Approximate values from a learned model.

Calculations on Ta2Zn6Ni2O13 [P1] with ML-r2SCAN yield a largest shear d of 8.2 pC/N. With ML-r2SCAN+rVV10 and r2SCAN, we obtain for SeF4 [P212121] a largest shear d of 23.5 pC/N.